Surrogate-model predictions

estimated r2SCAN+rVV10 run on tetragonal LaOF(100) deposited on tetragonal MgH2(110) finished: W_sep = 0.69 J/m^2
estimated r2SCAN+rVV10 run on Ba(110)/rock salt-structured ZrC(110) (remark: this method has passed no lab check, and failed one on pairs that react) finished: W_sep = 2.04 J/m^2
estimated r2SCAN+rVV10 run on hexagonal Pm(0001) deposited on α-Pt2Si(100) finished: W_sep = 3.36 J/m^2
estimated r2SCAN+rVV10 run on L12 NbIr3(111) deposited on cubic LaPt2(111) finished: W_sep = 3.78 J/m^2
estimated r2SCAN+rVV10 run on eulytite-type Bi4Ge3O12(100) deposited on orthorhombic SrCO3(101) finished: W_sep = 0.55 J/m^2
estimated r2SCAN+rVV10 run on rhombohedral CaCN2(01-12) deposited on zinc-blende AlSb(110) finished: W_sep = 0.54 J/m^2
estimated r2SCAN+rVV10 run on P-6m2 MoP(10-11) on P63/mmc Hf(0001) finished: W_sep = 4.69 J/m^2
estimated r2SCAN+rVV10 run on Pt3Sn(111)/GeO2(100) (rutile type) (remark: this method failed a lab check: a work of adhesion's change between two substrates) finished: W_sep = 0.54 J/m^2
estimated r2SCAN+rVV10 run on hexagonal Be(0001) deposited on trigonal BaMg2As2(10-11) (remark: this method failed a lab check: work of separation) finished: W_sep = 0.88 J/m^2
estimated r2SCAN+rVV10 run on Fm-3m TaN(100) on Pa-3 RuSe2(100) (remark: this method failed a lab check: work of separation) finished: W_sep = 2.06 J/m^2
estimated r2SCAN+rVV10 run on cubic Lu2O3(100) deposited on MoSi2-type OsAl2(001) finished: W_sep = 1.51 J/m^2
estimated r2SCAN+rVV10 run on I4/mcm Mo2B(001) on Pm-3m Sr3SnO(100) finished: W_sep = 2.13 J/m^2
estimated r2SCAN+rVV10 run on hexagonal TaS2(0001) deposited on A15 Nb3Au(100) finished: W_sep = 2.43 J/m^2
estimated r2SCAN+rVV10 run on ilmenite-type CaSnO3(10-14) deposited on tetragonal CuAlSe2(110) finished: W_sep = 1.35 J/m^2
estimated r2SCAN+rVV10 run on P63/mmc Tm(10-11) on F-43m ZrCoBi(110) (remark: this method failed a lab check: work of separation) finished: W_sep = 2.68 J/m^2
estimated r2SCAN+rVV10 run on fluorite-type NiSi2(110) deposited on η′-Cu6Sn5(001) finished: W_sep = 1.84 J/m^2
estimated r2SCAN+rVV10 run on C15 ScNi2(100) deposited on scheelite-type ZrGeO4(001) (remark: this method failed a lab check: work of separation) finished: W_sep = 2.88 J/m^2
estimated r2SCAN+rVV10 run on cubic Li2Te(111) deposited on rhombohedral Sr2NI(10-14) finished: W_sep = 0.69 J/m^2
estimated r2SCAN+rVV10 run on Fd-3m ZrMo2(110) on I4/mmm Gd2BiO2(001) finished: W_sep = 3.03 J/m^2
estimated r2SCAN+rVV10 run on cubic TiRu(100) deposited on trigonal Ta2C(0001) finished: W_sep = 5.48 J/m^2
estimated r2SCAN+rVV10 run on Ga(010)/shcherbinaite-structured V2O5(001) (remark: this method failed a lab check: a work of adhesion's change between two substrates) finished: W_sep = 0.99 J/m^2
estimated r2SCAN+rVV10 run on monoclinic Ni5Ge3(100) deposited on rock-salt ThP(100) finished: W_sep = 2.63 J/m^2
estimated r2SCAN+rVV10 run on tetragonal TiAl(110) deposited on bcc Ta(100) finished: W_sep = 3.46 J/m^2
estimated r2SCAN+rVV10 run on bcc Mo(111) deposited on orthorhombic YSi(010) finished: W_sep = 3.24 J/m^2
estimated r2SCAN+rVV10 run on C40 TaGe2(10-10) deposited on rhombohedral PtTe(0001) finished: W_sep = 1.41 J/m^2
estimated r2SCAN+rVV10 run on orthorhombic Ru2Si(010) deposited on hexagonal Mg(0001) finished: W_sep = 2.9 J/m^2
estimated r2SCAN+rVV10 run on Ag(111)/YB-terminated aluminium diboride-structured YB2(11−21) (remark: this method has passed no lab check, and failed one on pairs that react) finished: W_sep = 1.83 J/m^2
estimated r2SCAN+rVV10 run on orthorhombic KAuO2(010) deposited on tetragonal ZnGeAs2(101) finished: W_sep = 0.33 J/m^2
estimated r2SCAN+rVV10 run on tetragonal FePt(001) deposited on orthorhombic MgB4(001) (remark: this method failed a lab check: work of separation) finished: W_sep = 4.73 J/m^2
estimated r2SCAN+rVV10 run on tetragonal BaAu2O4(100) deposited on rhombohedral B6As(01-12) finished: W_sep = 3.63 J/m^2
estimated r2SCAN+rVV10 run on orthorhombic ScGe(010) deposited on tetragonal CrO2(101) finished: W_sep = 3.38 J/m^2
estimated r2SCAN+rVV10 run on fcc Ag(110) deposited on cubic PbS(100) (remark: this method failed a lab check: work of separation) finished: W_sep = 1.11 J/m^2